Output of a DFT surrogate for possibly hypothetical materials (not calculations)

## monoclinic Cu2SrAs2 (space group P21/c), (30-2) face
ML-r2SCAN+rVV10 results
work function: 4.0 eV